At the ML-r2SCAN+rVV10 level, glassy Al0.48Hf0.43Ti0.09Ox (remark: a learned potential made the glass) shows a mean bond length of 1.974 Å.
According to ML-r2SCAN+rVV10, glassy Ga–Te–Se (31 at.% Ga, 25 at.% Te and 44 at.% Se) (remark: a learned potential made the glass) has a mean bond length of 2.521 Å.